ML-r²SCAN+rVV10 predicts that I4/mmm La2BiO2(101) on I4/mcm Nb5Si3(110), fit 2 has a shortest distance across the interface of 2.04 angstrom.
ML-r²SCAN+rVV10 predicts that the orthorhombic VB(010)/rhombohedral GeTe(11-20) interface has a shortest distance across the interface of 2.30 angstrom.
ML-r²SCAN+rVV10 predicts that Fm-3m NbN(100) on Pmmn CuTe(001) has a shortest distance across the interface of 3.00 angstrom.
ML-r²SCAN+rVV10 gives the rhombohedral Ti$_{5}$Al$_{2}$C$_{3}$(0001)/bcc Nb(100) interface, lattice match 4 a shortest distance across the interface of 2.66 angstrom.
ML-r²SCAN+rVV10 gives the monoclinic ScTaO$_{4}$(010)/cubic BaF$_{2}$(111) interface a shortest distance across the interface of 2.06 angstrom.
ML-r²SCAN+rVV10 predicts that P-3m1 Hf2N2S(0001) on Fd-3m Si(100) has a shortest distance across the interface of 1.81 angstrom.
ML-r²SCAN+rVV10 gives Pa-3 PtP2(100) on P63/mmc Ta2AlC(0001) a shortest distance across the interface of 2.43 angstrom.
ML-r²SCAN+rVV10 predicts that the cubic CeO$_{2}$(110)/tetragonal Pb$_{2}$ZrTiO$_{6}$(110) [perovskite (100)] interface has a shortest distance across the interface of 2.06 angstrom.
ML-r²SCAN+rVV10 predicts that the rhombohedral Ti$_{2}$O$_{3}$(0001)/rhombohedral PdCoO$_{2}$(01-12) interface has a shortest distance across the interface of 1.88 angstrom.
ML-r²SCAN+rVV10 gives the enargite-type Cu$_{3}$PSe$_{4}$(010)/hexagonal MoSe$_{2}$(0001) interface, lattice match 2 a shortest distance across the interface of 3.28 angstrom.
ML-r²SCAN+rVV10 gives the trigonal MgI$_{2}$(0001)/tetragonal PtS(100) interface a shortest distance across the interface of 2.97 angstrom.
ML-r²SCAN+rVV10 gives the cubic PbSe(111)/cubic GaAs(100) interface a shortest distance across the interface of 2.53 angstrom.
ML-r²SCAN+rVV10 predicts that R-3m B13C2(0001) on R-3c Al2O3(0001) has a shortest distance across the interface of 1.59 angstrom.
ML-r²SCAN+rVV10 predicts that the tetragonal Hf$_{5}$Te$_{4}$(110)/fcc Cu(111) interface has a shortest distance across the interface of 2.53 angstrom.
ML-r²SCAN+rVV10 gives the HfO$_{2}$(001) (Pbca)/PbFCl-type CaHBr(001) interface, lattice match 2 a shortest distance across the interface of 2.87 angstrom.
ML-r²SCAN+rVV10 gives the fcc Pt(100)/α-CdP$_{2}$(100) interface a shortest distance across the interface of 2.26 angstrom.